However they are worded, all statements below give machine-learned estimates of the named method's results, not calculations or measurements. Some random noise has been added.

For the pairing energy (neutral pair from neutral constituents, energy cost of separating the pair) of Pt on Si's site next to Sb on Si's site in zinc-blende SiGe (F-43m, an ordered alloy), ML-estimated HSE yields about 0.9 eV.
Using ML-estimated HSE, we find that the binding energy E$_{b}$ (neutral pair from neutral constituents, isolated defects minus complex) for a $\mathrm{H_{Ge}}$-$\mathrm{Cu_{Si}}$ pair in zincblende SiGe (an ordered alloy) is 1.42 eV.
Question: For a carbon-for-silicon substitution next to an iron-for-germanium substitution in zinc-blende SiGe (No. 216, ordered arrangement of the alloy atoms), what is the association energy (> 0 is attractive) for neutral defects in ML-estimated HSE? Answer: 0.6 eV.
The short answer is that the ML-estimated HSE pair binding energy (neutral defects, positive if bound) for a defect pair of substitutional S on the Si site and substitutional Al on the Si site in zincblende GeSi (an ordered alloy) is 1.66 eV.
What does ML-estimated HSE give for the cumulative binding energy of a vacancy decorated with one P and two Al on adjacent substitutional sites in Si-I (remark: all defects neutral)? 4.0 eV.
